# Surrogate-model predictions for known or invented materials

ML-r2SCAN+rVV10 predicts that Cs₂HfCl₄Br₂ (space group Imm2) has a modulus of rigidity of 8 GPa. ML-r2SCAN gives CaLaZr₇MnN₉ (space group P3̄m1) a modulus of rigidity of 131 GPa. ML-r2SCAN+rVV10 predicts that Al₃Co₂F₁₃ (space group Pc) has a modulus of rigidity of 48 GPa. ML-r2SCAN+rVV10 predicts that YTe3Se (space group P4/nmm) has a modulus of rigidity of 27 GPa. ML-r2SCAN gives Sr2RhPdAl4 (space group Amm2) a modulus of rigidity of 35 GPa. ML-r2SCAN predicts that PrAlV₂O₈ (space group P3̄m1) has a modulus of rigidity of 43 GPa. ML-r2SCAN predicts that LaAc₄Pt₄ (space group C2/m) has a modulus of rigidity of 20 GPa. ML-r2SCAN+rVV10 gives YSc₂Ga₂CuTe₃ (space group P2/m) a modulus of rigidity of 35 GPa.